Approximate values: calculated results with some random noise added.

Applied to Mo-vacancy-assisted migration of Mo-site Cr in bcc Mo, approximate r2SCAN gives the E$_{a}$ for diffusion as 4.6 eV.
Next is Ru migration by the vacancy mechanism in Co (P63/mmc, hcp, on Co's site, paired with a vacancy of Co), where approximate r2SCAN puts the E$_{a}$ for diffusion at 2.45 eV.
For reference, the approximate r2SCAN E$_{a}$ for diffusion for Rh-vacancy-assisted migration of Rh-site Sn in fcc Rh is about 4.4 eV.
Question: For Rh-vacancy-assisted migration of Rh-site Al in fcc Rh, what is the E$_{a}$ for diffusion in approximate r2SCAN? Answer: about 4.04 eV.
With approximate r2SCAN, the E$_{a}$ for diffusion for Ta-vacancy-assisted migration of Ta-site vanadium in bcc Ta is about 4.25 eV.
